| Compound | Space group | Theory | Electron polaron binding energy E_p [meV] |
|---|---|---|---|
| SnYCuSeS₂ | R3, #146 | ML-DFT (r2SCAN) | 42 |
| PdSbAsO₆ | C2/m, #12 | ML-DFT (r2SCAN) | 154 |
| Zn4B2O7 | C2 | ML-DFT (r2SCAN) | 115 |
| K₃BrO₄ | P1, #1 | ML-DFT (r2SCAN) | 223 |
| MgCdB₂O₅ | C2/c, #15 | ML-DFT (r2SCAN) | 147 |
| LaAlWO₆ | P3̄1c, #163 | ML-DFT (r2SCAN) | 267 |
| SbAs3Se6 | P21 | ML-r²SCAN+rVV10 and r²SCAN | 14 |
| KInSb₄ | Pnma, #62 | ML-DFT (r2SCAN) | 6 |
| Hf₂ZrFe₄Sb₄ | I4̄2m, #121 | ML-DFT (r2SCAN) | 11 |
| Lu₃InO₆ | Cmc2₁, #36 | ML-DFT (r2SCAN) | 109 |
| ordered Mg₀.₅Hg₀.₅SiN₂ | I4̄, #82 | ML-DFT (r2SCAN) | 59 |
| GaBN2 | Pmc21 | ML-DFT (r2SCAN) | 69 |
| Mg₂OS | I4̄2d, #122 | ML-r²SCAN+rVV10 and r²SCAN | 70 |
| LaAgTeSe | P2₁, #4 | ML-r²SCAN+rVV10 and r²SCAN | 23 |
| ordered Mg₀.₅Cd₀.₅Te | P1̄, #2 | ML-DFT (r2SCAN) | 16 |
| CuCSeS | Cc, #9 | ML-DFT (r2SCAN) | 7 |
| ordered Sn₀.₁₂₅Si₀.₈₇₅ | P4̄3m, #215 | ML-DFT (r2SCAN) | 0 |
| ZrCd₆SiO₈F₄ | P2₁/c, #14 | ML-DFT (r2SCAN) | 108 |
| AgSr₂InTe₄ | I4̄2m, #121 | ML-r²SCAN+rVV10 and r²SCAN | 16 |
| Gd₃LuV₁₂O₃₆ | P1̄, #2 | ML-DFT (r2SCAN) | 308 |
| FrRb₇Si₄F₂₄ | Pa3̄, #205 | ML-DFT (r2SCAN) | 184 |
| wurtz-stannite Li₂CdGeO₄ | - | ML-DFT (r2SCAN) | 103 |
| RbAs5 | P21/m | ML-DFT (r2SCAN) | 8 |
| CaAl₂As₂Se₇ | R32, #155 | ML-DFT (r2SCAN) | 40 |
| Ba₂Bi₂O₂S₃ | C2/m, #12 | ML-DFT (r2SCAN) | 69 |
| Sc₂ZrO₅ | C2/c, #15 | ML-DFT (r2SCAN) | 296 |
| ZnGeSeO₆ | P312, #149 | ML-DFT (r2SCAN) | 97 |
| Ac₃YLu₄O₁₂ | Pm, #6 | ML-DFT (r2SCAN) | 141 |
| Sr₂Mg₃S₅ | Pm, #6 | ML-DFT (r2SCAN) | 81 |
| Li₂BeO₂ | Ibam, #72 | ML-DFT (r2SCAN) | 209 |
| NaCuAlF6 | P42nm | ML-DFT (r2SCAN) | 323 |
| Ho₂SiO₄S | Pbcm, #57 | ML-DFT (r2SCAN) | 149 |